Machine-learning estimates, not calculations

* ZrSiO4 (zirconium silicate) (space group No. 141), Mo–Y defect pair (Mo_Zr–Y_Zr): surrogate HSE06 hybrid DFT complex binding energy (neutral defects, > 0 is attractive) 3.57 eV